Ca2HfRuO6 (Fm-3m) | ML-r2SCAN | plasma frequency 2.0 eV
LaMg (Pm-3m) | ML-r2SCAN | plasma frequency 3.6 eV
LaMn12 (I-4m2) | ML-r2SCAN | plasma frequency 1.3 eV
Ta6GeW5 (Immm) | ML-r2SCAN | plasma frequency 4.3 eV
Sc6SnSe3S2 (C2/m) | ML-r2SCAN | plasma frequency 3.4 eV
CoNi4Be8 (I-42m) | ML-r2SCAN | plasma frequency 4.4 eV
Ti4MnCo (P6_3/mmc) | ML-r2SCAN | plasma frequency 2.2 eV
Mg2Cu (P-4c2) | ML-r2SCAN | plasma frequency 5.8 eV
Sr3Co2As3 (Cmcm) | ML-r2SCAN | plasma frequency 1.3 eV
La3Mg3Al22 (Cm) | ML-r2SCAN | plasma frequency 3.8 eV
Ta2FeGe2Rh4 (P2_1) | ML-r2SCAN | plasma frequency 1.9 eV
Ca3Zn8Al (R3m) | ML-r2SCAN | plasma frequency 4.7 eV
Rh5Ga5Sb (P3m1) | ML-r2SCAN+rVV10 | plasma frequency 4.4 eV
Rh2NbIn (P4/mmm) | ML-r2SCAN | plasma frequency 5.8 eV
BaSrY2Ga2 (C2/m) | ML-r2SCAN | plasma frequency 1.3 eV
CuZn2Ga (Pmmn) | ML-r2SCAN | plasma frequency 7.4 eV
Al5Ga2Au5Se2 (P-3m1) | ML-r2SCAN | plasma frequency 4.6 eV
MgIr3Al7 (R-3c) | ML-r2SCAN | plasma frequency 3.7 eV
BaMg3Sn9 (C2/m) | ML-r2SCAN | plasma frequency 4.6 eV
Sc5GeSe5 (C2/m) | ML-r2SCAN | unscreened plasma frequency ω_p from the r²SCAN functional 2.7 eV
TiAu2 (I4/mmm) | ML-r2SCAN | plasma frequency 2.7 eV
Ca4NiPt (C2/c) | ML-r2SCAN | plasma frequency 2.6 eV
LaSc4 (I4/m) | ML-r2SCAN | plasma frequency 2.4 eV
Cu3MgSe4 (P-43m) | ML-r2SCAN | plasma frequency 3.6 eV